Machine-learning estimates, not calculations

β-Ga2O3, interstitial Mn beside Fe at a Ga site
functional: ML-estimated HSE06
remark: shallow levels aren't counted
E_C − ε(+3/+2): 3.04 eV

monoclinic ZrO2 (P21/c), C in place of one O atom paired with a K atom at an interstitial site
functional: surrogate HSE06
remark: shallow levels aren't counted
transition level above valence band (+7/+5): 2.26 eV

InGaZnO4 (P2/m), Li interstitial beside Y on the Zn site, an ordered alloy
functional: ML-estimated HSE06
association energy for Y_Zn(+1) + Li_i(+1) → Y_Zn–Li_i(+2): -0.26 eV

m-HfO2, Zr substituting for Hf beside Be in place of one Hf atom
functional: ML-HSE06
binding energy with the Fermi level at mid-gap: 0.12 eV

α-Al2O3, B on Al's site next to interstitial C
functional: ML-estimated HSE06
complex binding energy, B_Al(0) + C_i(+1) → B_Al–C_i(+1): 1.96 eV

diamond cubic Si, interstitial Co next to interstitial Si
functional: ML-HSE06
remark: shallow levels aren't counted
ε(0/-1) − E_V: 0.95 eV

4H-SiC (P63mc), one Fe atom in an interstitial position paired with F occupying one C site at nearest-neighbour distance
functional: surrogate HSE06
remark: shallow levels aren't counted
position of the +1/0 level above the VBM: 2.3 eV

diamond, Nb_C-Mn_i pair
functional: ML-predicted HSE06
binding energy (positive if they attract) (Nb_C(0) + Mn_i(0) → Nb_C–Mn_i(0)): 2.96 eV